{"formula": "Cu (001)–YF3 (001) interface", "xc": "ML-r2SCAN+rVV10 with HSE06 band edges", "ΦBn [eV]": 4.21}
{"formula": "Cu3Au (111)–HfSiO4 (101) interface", "xc": "ML-r2SCAN+rVV10 with HSE06 band edges", "ΦBn [eV]": 3.95}
{"formula": "Ni (001)–SnO2 (101) interface", "xc": "ML-r2SCAN+rVV10 with HSE06 band edges", "ΦBn [eV]": 0.01}
{"formula": "Rh(001) on GaPO4(01−12) (berlinite structure)", "xc": "ML-r2SCAN+rVV10 with HSE06 band edges", "ΦBn [eV]": 2.71}
{"formula": "Cu (111)–α-silicon nitride-structured Si3N4 (0001) interface", "xc": "ML-r2SCAN+rVV10 with HSE06 band edges", "ΦBn [eV]": 3.98}
{"formula": "Au (111)–CaZrO3 (001) interface", "xc": "ML-r2SCAN+rVV10 with HSE06 band edges", "ΦBn [eV]": 2.66}
{"formula": "Fe (110)–KCl (001) interface", "xc": "ML-r2SCAN+rVV10 with HSE06 band edges", "ΦBn [eV]": 2.33}
{"formula": "Cr (110)–B2O3 (01−11) interface", "xc": "ML-r2SCAN+rVV10 with HSE06 band edges", "ΦBn [eV]": 3.23}
{"formula": "Zn (0001)–CaTiO3 (100) interface", "xc": "ML-r2SCAN+rVV10 with HSE06 band edges", "ΦBn [eV]": 0.19}
{"formula": "Pd (111)–Sn-terminated SrSnO3 (010) interface", "xc": "ML-r2SCAN+rVV10 with HSE06 band edges", "ΦBn [eV]": 1.51}
{"formula": "Tl (0001)–PbO (001) interface", "xc": "ML-r2SCAN+rVV10 with HSE06 band edges", "ΦBn [eV]": 0.63}
{"formula": "Cu(111) on SiO2(0001) (quartz structure)", "xc": "ML-r2SCAN+rVV10 with HSE06 band edges", "ΦBn [eV]": 2.65}
{"formula": "Pd(001) on SrHfO3(001) (orthorhombic perovskite structure)", "xc": "ML-r2SCAN+rVV10 with HSE06 band edges", "ΦBn [eV]": 2.69}
{"formula": "Sr (111)–CaMoO4 (112) interface", "xc": "ML-r2SCAN+rVV10 with HSE06 band edges", "ΦBn [eV]": 0.37}
{"formula": "Sr (111)–MgF2 (100) interface", "xc": "ML-r2SCAN+rVV10 with HSE06 band edges", "ΦBn [eV]": 1.25}
{"formula": "Os (0001)–Sr2TiO4 (001) interface", "xc": "ML-r2SCAN+rVV10 with HSE06 band edges", "ΦBn [eV]": 1.01}